# Surrogate-model predictions for materials that may not exist (not calculations)

[ML-DFT (r2SCAN)] rhombohedral Cs₃Ag₃As₂ in #166: B0 = 19.3 GPa
[ML-DFT (r2SCAN)] monoclinic magnesium tungstate (MgWO₄) in #13, (121)-oriented surface, from the bulk band edges: ionization potential = 8.18 eV
[ML-r2SCAN+rVV10] rhombohedral Ca₂HgCdS₄ in #166: shear modulus of elasticity = 24.8 GPa
[ML-r2SCANh] orthorhombic BeZnAsO₄·H₂O in #33: electronic contribution to the dielectric constant = 2.70
[ML-DFT (r2SCAN)] tetragonal ZnSn₄ in #139: shear modulus of elasticity = 16.6 GPa
[ML-r2SCAN, from the Fermi surface] tetragonal Au₂SSe₄ in #121: average Drude plasma frequency = 1.29 eV
[ML-r2SCAN+rVV10] CuZn(110) bonded to MoSi₂(110) (remark: this method failed a lab check): interfacial work of separation = 2.97 J m⁻²
[ML-DFT (r2SCAN)] monoclinic SrAg₂SiSe₂S₂ in #5: hole effective mass = 0.41 m_0
[ML-HSE06+SOC] In₀.₂₅Al₀.₇₅As₀.₃₇₅P₀.₆₂₅/AlAs₀.₃₇₅P₀.₆₂₅ interface, (001) orientation, at the in-plane lattice constant of GaAs (remark: this method failed a lab check): barrier height for holes going from In₀.₂₅Al₀.₇₅As₀.₃₇₅P₀.₆₂₅ to AlAs₀.₃₇₅P₀.₆₂₅ = 0.09 eV
[ML-DFT (r2SCAN)] orthorhombic Mn₃Al in #59, aluminum–manganese anti-site defect pair, charge: 0: defect formation energy E_form of a closely spaced antisite pair = 0.20 eV
[ML-DFT (r2SCAN)] melt-quenched amorphous Ta₇₇Ti₂₃ (remark: a learned potential made the glass; the modulus is about 15% above a fully relaxed glass's): E-modulus = 121 GPa
[ML-r2SCAN+rVV10] bilayer SiGaP2Se6 (remark: this method failed a lab check): work of adhesion = 0.255 J m⁻²
[ML-DFT (r2SCAN)] orthorhombic YTaGe₂ in #31: B0 = 126 GPa
[ML-r2SCAN+rVV10] Ti4H20N4O6P2Cd in P21/c: B0 = 31.7 GPa
[ML-r2SCAN+rVV10] glassy Se₆₈S₃₂ (remark: a learned potential made the glass): ρ = 3.52 g/cm^3
[ML-DFT (r2SCAN)] CaTa/amorphous SiO₂ (remark: a learned potential made the glass): unrelaxed work of separation = 2.74 J m⁻²